# ML estimates for real and hypothetical materials (not simulated directly)

* β-In0.5Al0.5GaO3/β-Ga1.5Al0.5O3 heterojunction, coherently strained to (001)-oriented β-Al0.5Ga1.5O3: an ML model of a dielectric-dependent hybrid+SOC (remark: this method failed a lab check) CBO (β-Al0.5Ga1.5O3 − β-Al0.5In0.5GaO3) 0.49 eV
* β-Ga2O3/β-AlGa0.75In0.25O3 heterojunction, coherently strained to (001)-oriented β-Al1.5In0.5O3: an ML model of a dielectric-dependent hybrid+SOC (remark: this method failed a lab check) CBO (β-AlIn0.25Ga0.75O3 − β-Ga2O3) 0.52 eV
* KNbO3/LaAl0.5Sc0.5O3 on SrSnO3(001): an ML model of a dielectric-dependent hybrid+SOC (remark: this method failed a lab check) CBO (LaAl0.5Sc0.5O3 − KNbO3) 3.21 eV
* β-Ga2O3/β-In0.5Al1.5O3 heterojunction, coherently strained to (010)-oriented β-Al0.25Ga1.75O3: an ML model of a dielectric-dependent hybrid+SOC (remark: this method failed a lab check) CBO (β-Al1.5In0.5O3 − β-Ga2O3) 0.79 eV
* SrTiO3/AgTaO3 heterojunction, coherently strained to (001)-oriented PbTiO3: an ML model of a dielectric-dependent hybrid+SOC (remark: this method failed a lab check) CBO (AgTaO3 − SrTiO3) 0.15 eV
* NaSb0.25Ta0.75O3/KSbO3 heterojunction, coherently strained to (001)-oriented NdGaO3: an ML model of a dielectric-dependent hybrid+SOC (remark: this method failed a lab check) CBO (KSbO3 − NaTa0.75Sb0.25O3) -3.19 eV
* NaSbO3/KTaO3 heterojunction, coherently strained to (001)-oriented CaTiO3: an ML model of a dielectric-dependent hybrid+SOC (remark: this method failed a lab check) CBO (KTaO3 − NaSbO3) 0.66 eV
* AgNb0.75Ta0.25O3/PbTi0.25Zr0.75O3 heterojunction, coherently strained to (001)-oriented KTaO3: an ML model of a dielectric-dependent hybrid+SOC (remark: this method failed a lab check) CBO (PbZr0.75Ti0.25O3 − AgTa0.25Nb0.75O3) 0.94 eV